compound  space group  functional  remark  result
WFeIr2 (010)  Cmcm  ML-DFT (r2SCAN)  -  vacuum work function 4.9 eV
PtSi/CdZnTe2(001) interface  -  ML-DFT (r2SCAN)  -  interface energy E_int 0.8 J/m^2
RuAl(110)/TaN(001) (rock salt structure) interface  -  ML-r²SCAN+rVV10  this method failed a lab check  work of separation (WoS) 3.5 J/m^2
Y3Se (0001)  R-3m  ML-DFT (r2SCAN)  -  DFT-r2SCAN H2O adsorption energy -1.1 eV